Estimated by a model fitted to DFT

We ran ML-predicted HSE on a substitutional niobium impurity at the indium site complexed with a substitutional oxygen impurity at the phosphorus site in zinc-blende InP (space group F-43m, no. 216) (remark: shallow levels aren't counted) and found that its transition level below conduction band (+1/0) is 0.2 eV. We ran surrogate HSE on a substitutional calcium impurity at the tin site complexed with a substitutional cadmium impurity at the tin site in tetragonal rutile SnO2 (remark: shallow levels aren't counted) and found that its transition level above valence band (-1/-2) is 1.47 eV. When a substitutional strontium impurity at the aluminum site complexed with a substitutional titanium impurity at the aluminum site in wurtzite AlN is calculated with estimated HSE (remark: shallow levels aren't counted), the transition level above valence band (-1/-2) is 5.5 eV. When a substitutional selenium impurity at the oxygen site complexed with a nitrogen interstitial defect in monoclinic HfO2 (space group P21/c, no. 14) is calculated with ML-estimated HSE, the binding energy (positive if they attract) (Se_O(+4) + N_i(+2) → Se_O–N_i(+6)) is -1.11 eV. When a substitutional beryllium impurity at the gallium site complexed with a substitutional lithium impurity at the gallium site in zinc-blende GaP is calculated with ML-estimated HSE (remark: shallow levels aren't counted), the transition level below conduction band (-2/-3) is 1.15 eV. When substitutional silver complexed with substitutional germanium in diamond cubic Si is calculated with ML-predicted HSE, the binding energy (positive if they attract) (between neutral defects) is 0.11 eV. When Sb migration by the vacancy mechanism in Al2O3 (space group C2/m) (θ-phase, on Al's site, paired with a vacancy of Al, charge -1) is calculated with estimated r²SCAN, the migration barrier is 3.09 eV. When a substitutional lanthanum impurity at the zirconium site complexed with a substitutional zinc impurity at the hafnium site in HfZrO4 (space group Pc, no. 7) (atomically ordered alloy) is calculated with surrogate HSE (remark: shallow levels aren't counted), the transition level above valence band (+2/+1) is 0.42 eV. When a substitutional phosphorus impurity at the silicon site complexed with a chlorine interstitial defect in 4H-SiC is calculated with ML-HSE, the binding energy (positive if they attract) (P_Si(+1) + Cl_i(+1) → P_Si–Cl_i(+2)) is -0.32 eV. We ran ML-estimated HSE on a substitutional arsenic impurity at the silicon site complexed with a substitutional tin impurity at the silicon site in zinc-blende SiGe (atomically ordered alloy) and found that its binding energy (positive if they attract) (Fermi level at mid-gap) is 0.01 eV. We ran ML-predicted HSE on a substitutional scandium impurity at the gallium site complexed with a copper interstitial defect in alpha-GaN and found that its binding energy (positive if they attract) (between neutral defects) is 0.32 eV. When a substitutional chlorine impurity at the oxygen site complexed with an oxygen monovacancy in HfSiO4 (space group I41/amd, no. 141) is calculated with ML-estimated HSE (remark: shallow levels aren't counted), the transition level above valence band (+3/+1) is 3.11 eV. We ran ML-HSE on a substitutional fluorine impurity at the oxygen site complexed with a substitutional sulfur impurity at the oxygen site in InGaZnO4 (space group P2/m, no. 10) (atomically ordered alloy) and found that its binding energy (positive if they attract) (F_O(+1) + S_O(+4) → F_O–S_O(+5)) is -1.14 eV. When vanadium diffusing interstitially in wurtzite ZnO (space group P63mc, no. 186) (q=+1) is calculated with ML-estimated HSE, the migration barrier is 1.06 eV. We ran ML-r²SCAN on Se migration by the interstitial mechanism in La2O3 (space group P-3m1) (hexagonal, charge +2) and found that its migration barrier is 1.31 eV. When a substitutional cadmium impurity at the indium site complexed with a substitutional lutetium impurity at the indium site in bixbyite In2O3 is calculated with ML-predicted HSE, the binding energy (positive if they attract) (Cd_In(-1) + Lu_In(0) → Cd_In–Lu_In(-1)) is 0.05 eV.